Surrogate-model predictions

Ti₂AlN(0001) on a MoGe₂(100) substrate by ML-estimated r²SCAN+rVV10 → W_sep 4.22 J m⁻²
Cr₂AlC(101̄0) on a Cr(100) substrate by ML-estimated r²SCAN+rVV10 → W_sep 2.83 J m⁻²
Im-3m W(110) on P213 PtAl(111) by ML-estimated r²SCAN+rVV10 → W_sep 4.2 J m⁻²
RbDyS₂(101̄4) on a WSe₂(0001) substrate by ML-estimated r²SCAN+rVV10 → W_sep 0.37 J m⁻²
Mo₃Te₄(101̄1) on a Ta₃Al₂C(100) substrate by ML-estimated r²SCAN+rVV10 → W_sep 2.31 J m⁻²
IrO₂(101) on a BaHBr(001) substrate by ML-estimated r²SCAN+rVV10 (remark: this method failed a lab check: work of separation) → W_sep 1.12 J m⁻²
GaAs(110) on a cubic ZnS(100) substrate by ML-estimated r²SCAN+rVV10 → W_sep 0.51 J m⁻²
Y₂Ge₂O₇(001) on a Ba₂HfS₄(001) substrate by ML-estimated r²SCAN+rVV10 → W_sep 0.87 J m⁻²
TaS₂(0001) on a Ta₂Si(101) substrate by ML-estimated r²SCAN+rVV10 → W_sep 1.93 J m⁻²
I4/mmm Y2BiO2(101) on Imma Ca3GeO(121) by ML-estimated r²SCAN+rVV10 (remark: this method failed a lab check: work of separation) → W_sep 1.51 J m⁻²
Cmcm NbB(010) on Ibam Ba2ZnBi2(010) by ML-estimated r²SCAN+rVV10 (remark: this method failed a lab check: work of separation) → W_sep 1.55 J m⁻²
PdCu₃(110) on a Cu₂ZnSnS₄(100) substrate by ML-estimated r²SCAN+rVV10 (remark: this method failed a lab check: work of separation) → W_sep 1.92 J m⁻²
LiPd(0001) on a Nb₂AlC(101̄0) substrate by ML-estimated r²SCAN+rVV10 → W_sep 2.54 J m⁻²
Ir₂Si(001) on a MoP₂(010) substrate by ML-estimated r²SCAN+rVV10 → W_sep 2.56 J m⁻²
InTe(100) on a PtGe₂(101) substrate by ML-estimated r²SCAN+rVV10 → W_sep 1.43 J m⁻²
Rh(111) on a CaSO₄(100) substrate by ML-estimated r²SCAN+rVV10 (remark: this method failed a lab check: work of separation) → W_sep 0.57 J m⁻²
ScGe(010) on a Ti₅Si₃(101̄1) substrate by ML-estimated r²SCAN+rVV10 → W_sep 2.69 J m⁻²
Sr₃SnO(100) on a SrO(100) substrate by ML-estimated r²SCAN+rVV10 (remark: this method failed a lab check: work of separation) → W_sep 1.14 J m⁻²
CsH(110) on a ZnF₂(100) substrate by ML-estimated r²SCAN+rVV10 → W_sep 1.31 J m⁻²
Mo(100) on an AgAuF₄(100) substrate by ML-estimated r²SCAN+rVV10 (remark: this method failed a lab check: work of separation) → W_sep 4.28 J m⁻²
Pt(110) on a V₂O₅(001) substrate by ML-estimated r²SCAN+rVV10 (remark: this method failed a lab check: work of separation) → W_sep 0.96 J m⁻²
F-43m ScNiSb(110) on P63/mmc SrCuAs(10-10) by ML-estimated r²SCAN+rVV10 → W_sep 1.37 J m⁻²
CuAu(110) on a Bi₂Se₃(0001) substrate by ML-estimated r²SCAN+rVV10 (remark: this method failed a lab check: work of separation) → W_sep 0.9 J m⁻²
TaB₂(101̄2) on a Xe(110) substrate by ML-estimated r²SCAN+rVV10 (remark: this method failed a lab check: work of separation) → W_sep 0.33 J m⁻²
BaAg₂(011) on a Mo(110) substrate by ML-estimated r²SCAN+rVV10 → W_sep 1.89 J m⁻²
C2/m NbAs2(001) on Cmcm TaB(001) by ML-estimated r²SCAN+rVV10 → W_sep 3.73 J m⁻²
Ta₂Ni(211) on an As(0001) substrate by ML-estimated r²SCAN+rVV10 → W_sep 3.09 J m⁻²
Pm-3n Mo3Ga(111) on Fm-3m Co2MnSi(111) by ML-estimated r²SCAN+rVV10 → W_sep 5.47 J m⁻²
TiB₂(0001) on a Ti₂N(110) substrate by ML-estimated r²SCAN+rVV10 → W_sep 6.42 J m⁻²
Cr₅B₃(112) on a CuAu₃(100) substrate by ML-estimated r²SCAN+rVV10 → W_sep 3.69 J m⁻²
TiSe₂(0001) on a CoAl(111) substrate by ML-estimated r²SCAN+rVV10 → W_sep 1.87 J m⁻²
ScRh₃(100) on a BaSb₂O₆(101̄2) substrate by ML-estimated r²SCAN+rVV10 (remark: this method failed a lab check: work of separation) → W_sep 2.41 J m⁻²